These calculated values have been blurred a little, so none is exact

Formula & System & Theory & Transition level below conduction band (+1/0) [eV] \\
\hline
monoclinic hafnium oxide & complex formed by nitrogen on the oxygen site and calcium on the hafnium site & approximate hybrid DFT (HSE06) & 3.88 \\